Machine-learning estimates, not calculations

- Pm-3n V3Sn(100) on I-42d CuBSe2(110): ML-estimated r²SCAN+rVV10 (remark: this method failed a lab check: work of separation) work of separation 1.64 J/m²
- PtTe₂ (0001) (P3̄m1) deposited on CaMg₂Bi₂ (0001) (P3̄m1): ML-estimated r²SCAN+rVV10 (remark: this method failed a lab check: work of separation) work of separation 0.53 J/m²
- RuAl (110)/W₂B (101) stack: ML-estimated r²SCAN+rVV10 (remark: this method has passed no lab check, and failed one on pairs that react) work of separation 4.78 J/m²
- Fm-3m Tl2PtCl6(110) on P41212 SiO2(100): ML-estimated r²SCAN+rVV10 work of separation 1.15 J/m²
- I4/mmm MoSi2(001) on P63/mmc TiSe(10-10): ML-estimated r²SCAN+rVV10 work of separation 1.41 J/m²
- Mo₃Ge (100) (Pm3̄n) deposited on SiO₂ (100) (I4̄2d): ML-estimated r²SCAN+rVV10 (remark: this method failed a lab check: work of separation) work of separation 2.25 J/m²
- P63/mmc Nb2AlC(0001) on Pnma CaSnO3(001): ML-estimated r²SCAN+rVV10 (remark: this method failed a lab check: work of separation) work of separation 4.2 J/m²
- LuRh₂ (100) (Fd3̄m) deposited on Ca₂Ta₂O₇ (100) (Fd3̄m): ML-estimated r²SCAN+rVV10 (remark: this method failed a lab check: work of separation) work of separation 2.52 J/m²
- SrTiN₂ (001) (P4/nmm) deposited on BaWO₄ (001) (I4₁/a): ML-estimated r²SCAN+rVV10 work of separation 0.84 J/m²
- BaMoO₃ (100) (Pm3̄m) deposited on V (100) (Im3̄m): ML-estimated r²SCAN+rVV10 work of separation 3.95 J/m²
- ScNi₂ (100) (Fd3̄m) deposited on NiGe (001) (Pnma): ML-estimated r²SCAN+rVV10 work of separation 3.38 J/m²
- Pt (111)/diamond-structured C (111) stack: ML-estimated r²SCAN+rVV10 (remark: this method failed its lab check) work of separation 2.05 J/m²
- P4/mbm Hf3Si2(100) on P42/nmc Nb4O5(100): ML-estimated r²SCAN+rVV10 work of separation 3.9 J/m²
- NdPt₂ (110) (Fd3̄m) deposited on AlTi₄N₃ (0001) (P6₃/mmc): ML-estimated r²SCAN+rVV10 work of separation 4.27 J/m²
- Ti₂InN (0001) (P6₃/mmc) deposited on Ti₃AlC (111) (Pm3̄m): ML-estimated r²SCAN+rVV10 work of separation 5.93 J/m²
- MgAl₂O₄ (100) (Fd3̄m) deposited on AgCuS (010) (Cmcm): ML-estimated r²SCAN+rVV10 work of separation 1.43 J/m²
- TiPtGe (100) (F4̄3m) deposited on ZnIn₂Se₄ (100) (I4̄): ML-estimated r²SCAN+rVV10 work of separation 1.57 J/m²
- Pb (001)/ThO₂ (111) stack: ML-estimated r²SCAN+rVV10 (remark: this method failed a lab check: a work of adhesion's change between two substrates) work of separation 0.39 J/m²
- Ti (0001) (P6₃/mmc) deposited on Mg₂NF (001) (I4₁/amd): ML-estimated r²SCAN+rVV10 (remark: this method failed a lab check: work of separation) work of separation 2 J/m²
- Sr (001)/ReO₃ (110) stack: ML-estimated r²SCAN+rVV10 (remark: this method has passed no lab check, and failed one on pairs that react) work of separation 2.24 J/m²
- HfRu (110) (Pm3̄m) deposited on Cu (100) (Fm3̄m): ML-estimated r²SCAN+rVV10 work of separation 3.6 J/m²
- YB₁₂ (110) (Fm3̄m) deposited on Ru₂Si (010) (Pnma): ML-estimated r²SCAN+rVV10 work of separation 4.44 J/m²
- I4/mmm MoSi2(101) on P6/mmm MgB2(10-10): ML-estimated r²SCAN+rVV10 work of separation 3.4 J/m²
- Pb (111) (Fm3̄m) deposited on V₃B₂ (100) (P4/mbm): ML-estimated r²SCAN+rVV10 work of separation 2.48 J/m²
- Nb₃Si₂ (110) (P4/mbm) deposited on V₅Si₃ (101) (I4/mcm): ML-estimated r²SCAN+rVV10 work of separation 4.92 J/m²
- Ni₂In₃ (101̄0) (P3̄m1) deposited on Nb₃Se₄ (101̄0) (P6₃/m): ML-estimated r²SCAN+rVV10 work of separation 1.51 J/m²
- AgMg (110)/Mo₂C (101) stack: ML-estimated r²SCAN+rVV10 (remark: this method has passed no lab check, and failed one on pairs that react) work of separation 2.64 J/m²
- La (100) (Fm3̄m) deposited on ScGe (111) (Cmcm): ML-estimated r²SCAN+rVV10 work of separation 1.78 J/m²
- I-42d CaGeN2(001) on Aem2 Bi2TeO5(100): ML-estimated r²SCAN+rVV10 work of separation 1.31 J/m²
- SrGa₄ (103) (I4/mmm) deposited on CuPN₂ (101) (I4̄2d): ML-estimated r²SCAN+rVV10 (remark: this method failed a lab check: work of separation) work of separation 2.24 J/m²
- PtGe₂ (101) (Pnnm) deposited on TaB₂ (101̄2) (P6/mmm): ML-estimated r²SCAN+rVV10 work of separation 3.11 J/m²
- Fm-3m Rh(100) on Fdd2 PdF4(110): ML-estimated r²SCAN+rVV10 (remark: this method failed a lab check: work of separation) work of separation 2.47 J/m²